InGaAs (In fraction 0.5)/In0.4375Al0.4375Ga0.125As0.1875P0.8125 heterojunction, strained to In0.3125Al0.6875As0.9375P0.0625 (001); ML-HSE06+SOC (remark: this method failed a lab check); valence band offset Ev(In0.5Ga0.5As) − Ev(In0.4375Al0.4375Ga0.125As0.1875P0.8125): 0.59 eV
GaHg2CuS4 (Pmn21), nitrogen at the sulfur position (NS); ML-HSE (remark: further charges may be stable); acceptor ionization energy (0/-): 0.24 eV
SnMg4SbAs3S12(01-1) surface (P-1), from the bulk band edges; ML-HSE; E_vac − E_VBM: 5.98 eV
film of crystalline Hf3Ca on a-ZrO2, interfacial oxygen 2 nm⁻²; ML-r²SCAN (remark: a learned potential made the glass; this method failed a lab check); metal gate effective work function: 3.46 eV
Tl2V3Ti2C4 (P-3m1); ML-r²SCAN; E_form: -0.56 eV atom⁻¹
GeO2 (P3221), nitrogen at the oxygen position (NO); ML-r2SCAN with HSE06 band edges (remark: further charges may be stable); (+/0) CTL above the VBM: 1.46 eV
InScP (F-43m), neutral vacancy on the indium sublattice (VIn), In-rich; ML-r²SCAN; defect formation energy: -0.19 eV
Mn5Si3 on a Ge(111) substrate; ML-r²SCAN; interface energy E_int: 2.29 J m⁻²
Mn (I-43m), isolated In impurity; ML-r²SCAN; solution energy referenced to the solute's elemental chemical potential: -0.15 eV
BaTiO3/LaAl0.25Sc0.75O3 on CaSnO3(001); an ML model of a dielectric-dependent hybrid+SOC (remark: this method failed a lab check); conduction band offset Ec(LaAl0.25Sc0.75O3) − Ec(BaTiO3): 2.87 eV
Ge5Si27Sb6Se62 glass (at.%); ML-r2SCAN+rVV10 (remark: a learned potential made the glass); Young's modulus (Y): 14.9 GPa
Cr3CuS5 (Pna21); ML-r²SCAN; E_form: -0.90 eV atom⁻¹